These calculated values have been blurred a little, so none is exact

Calculations on the yttrium-lanthanum pair (YZr–LaHf) in monoclinic HfZrO₄ in Pc, no. 7 (an ordered alloy) with approximate HSE06 yield a binding energy of the complex for neutral pair from neutral constituents (energy released on pairing) of 0.37 eV.

With approximate HSE06, we obtain for the vacancy-titanium pair (VHf–TiHf) in monoclinic HfO₂ in P2₁/c, no. 14 (remark: the host may rearrange around Ti_Hf–v_Hf(-1); the host may rearrange around Ti_Hf–v_Hf(-2); Ti_Hf–v_Hf can rearrange into a lower defect) a (1-/2-) level relative to the valence band maximum of 2.36 eV.

Calculations on the vacancy-phosphorus pair (VSi–PSi) in 4H-SiC with approximate HSE06 (remark: P_Si–v_Si can rearrange into a lower defect; v_Si can rearrange into a lower defect) yield a binding energy of the complex for neutral pair from neutral constituents (energy released on pairing) of 2.57 eV.

Calculations on palladium diffusing interstitially in trigonal SiO₂ in P3₂21, no. 154 (α-quartz, singly positive, unpaired electrons: 1) with approximate HSE06 yield a migration barrier height along [0 0 1] of 0.19 eV.

Calculations on C on Al's site next to C on O's site in α-Al2O3 in R-3c with approximate HSE06 (remark: C_Al–C_O(+5) may not be converged; the host may rearrange around C_Al–C_O(+4); the host may rearrange around C_Al–C_O(+5); a level of C_Al–C_O may be missing) yield a (5+/4+) level relative to the valence band maximum of 1.14 eV.

Calculations on the carbon-bismuth pair (Cᵢ–Bi_Si) in Si-I with approximate HSE06 (remark: the host may rearrange around Bi_Si–C_i(0)) yield a (1+/0) level relative to the valence band maximum of 0.71 eV.

Calculations on Cl on O's site next to Sc on Zr's site in monoclinic ZrO2 in P21/c with approximate HSE06 yield a binding energy of the complex for Cl_O (q = +1) + Sc_Zr (q = -1) → (Cl_O-Sc_Zr) (q = 0) (energy released on pairing) of 0.54 eV.

Calculations on the hydrogen-aluminum pair (Hᵢ–Al_Ga) in monoclinic InGaZnO₄ in P2/m, no. 10 (an ordered alloy) with approximate HSE06 yield a binding energy of the complex for E_F at the VBM (energy released on pairing) of 0.18 eV.

With approximate HSE06, we obtain for the hydrogen-yttrium pair (Hᵢ–Y_Ge) in quartz-type GeO₂ (remark: Y_Ge can rearrange into a lower defect) a binding energy of the complex for Y_Ge (q = -1) + Hᵢ (q = +1) → (Y_Ge-Hᵢ) (q = 0) (energy released on pairing) of 1.6 eV.